Throughout this document, values are a machine-learned model's estimates of what the named functional would produce, not calculations or measurements. Some random noise has been added.

For the binding energy of the complex (positive if bound) for neutral defects for a vacancy of Si next to In on Si's site in 4H-SiC (P63mc), the surrogate HSE06 value is 0.5 eV.
The table lists the surrogate r2SCAN segregation energy (negative when the best interface site is more stable than a site inside the semiconductor) for the LaSi<sub>2</sub>/SiGe(110) heterointerface hosting substitutional Se (remark: an idealized interface) as -3.23 eV.
For the work of separation after relaxation of the Ag(001)/Si-ended V<sub>3</sub>Si(111) interface after the addition of 2.6 atoms of Ti per square nanometre (remark: not checked against measurements), surrogate r2SCAN yields about 2.28 J/m2.
For Pd at an interstitial site sitting between the Zn<sub>0.7</sub>Zr<sub>0.3</sub>O<sub>1.3</sub> film and the Si(001) surface (remark: an idealized interface; a learned potential made the glass), surrogate r2SCAN gives the interface segregation energy (referenced to the dopant inside the semiconductor, negative if the best interface site attracts it) as -0.6 eV.
If you need the relaxed separation work (lower of the values for leaving the impurity on the film or on the substrate) for Sb(0001) bonded to CoSi<sub>2</sub>(111) with 1.57 ML of O in between (remark: this method has passed no lab check, and failed one on pairs that react), surrogate r2SCAN+rVV10 gives about 0.5 J/m2.
Question: For the tungsten–palladium complex (W_Ge–Pdᵢ) in germanium, what is the pair binding energy (isolated defects minus complex) for neutral pair from neutral constituents in surrogate HSE06? Answer: about 1.3 eV.
The surrogate r2SCAN segregation energy (dopant energy at the best interface site minus that inside the semiconductor) for the Nb interstitial at the interface between Sb and Ge(110) (remark: an idealized interface) is -2.4 eV.
Within the surrogate r2SCAN approximation, the impurity-modified work of separation for a layer of NiAl(110) on a substrate of WB(112) with 11.3 F atoms per square nanometre sandwiched between them (remark: not checked against measurements) takes the value about 0.9 J/m2.
The surrogate r2SCAN functional places the interface segregation energy (referenced to the dopant inside the semiconductor, negative if the best interface site attracts it) for S at an interstitial site in the interfacial region of Er<sub>5</sub>Si<sub>3</sub> (Mn5Si3 type)/Si(111) (remark: an idealized interface) at -7.7 eV.
For the total binding energy (energy released on assembling the neutral cluster from isolated neutral defects) of the vacancy-centred InAs2V cluster in diamond-cubic Ge, surrogate HSE06 yields 4.22 eV.
Property: segregation energy; system: an extra Cl atom between lattice sites located at the Ge(001)/Lu<sub>0.8</sub>Nb<sub>0.2</sub>O<sub>1.7</sub> boundary (remark: an idealized interface; a learned potential made the glass); surrogate r2SCAN value: -3.6 eV.
